# Surrogate-model predictions for materials that may not exist

MgIrCu2 (P4/mmm, no. 123) | ML-r²SCAN | vt 2.39 km s⁻¹
Mn2ZrSe4 (C2/m, no. 12) | ML-r²SCAN+rVV10 | vt 2.23 km s⁻¹
Gd2CuIrPb2 (I4mm, no. 107) | ML-r²SCAN | vt 1.76 km s⁻¹
MgHfZr2N4 (Imma, no. 74) | ML-r²SCAN | vt 4.66 km s⁻¹
Ti8CuAg3 (P4/mmm) | ML-r²SCAN | vt 2.89 km s⁻¹
SrScSn6 (P4/mmm) | ML-r²SCAN | vt 1.86 km s⁻¹
Nb4SnP (P4/mcc, no. 124) | ML-r²SCAN | vt 3.08 km s⁻¹
ZnGe9Pt6Au7 (R-3, no. 148) | ML-r²SCAN | vt 1.62 km s⁻¹
MgTi2ZnNiO8 (P4mm, no. 99) | ML-r²SCAN+U | vt 4.15 km s⁻¹
La4Ag3Au (P4/mmm) | ML-r²SCAN | vt 1.50 km s⁻¹
Sc5MgCu4 (P4/mmm, no. 123) | ML-r²SCAN | vt 2.97 km s⁻¹
Ru3In7 (Im-3m, no. 229) | ML-r²SCAN | vt 2.10 km s⁻¹
Mg4Ag5Pt (P4/mmm) | ML-r²SCAN | vt 1.85 km s⁻¹
Zr4Cr4Si7 (I4/mmm, no. 139) | ML-r²SCAN | vt 4.40 km s⁻¹
Ti4Rh3Cu4 (Immm, no. 71) | ML-r²SCAN | vt 2.77 km s⁻¹
CoNi3Ag3Ru (P2/m, no. 10) | ML-r²SCAN | vt 2.34 km s⁻¹
InBi7Te6Se4S2 (R3m) | ML-r²SCAN+rVV10 | vt 1.58 km s⁻¹
RbLi2(OH)3 (P21/m, no. 11) | ML-r²SCAN+rVV10 | vt 2.68 km s⁻¹
Sc15CoAs12Os (P42/nnm, no. 134) | ML-r²SCAN | vt 3.39 km s⁻¹
Rh3SnAg (I4/mcm, no. 140) | ML-r²SCAN | vt 2.38 km s⁻¹
TiFeV6 (P4/mmm, no. 123) | ML-r²SCAN | vt 3.03 km s⁻¹
CdSn8Mo8H14O7 (P-1) | ML-r²SCAN+rVV10 | vt 2.04 km s⁻¹
Li4Al6Ga3Cu11 (Pbam) | ML-r²SCAN | vt 3.28 km s⁻¹
ZrW2N4 (P-31m, no. 162) | ML-r²SCAN | vt 3.71 km s⁻¹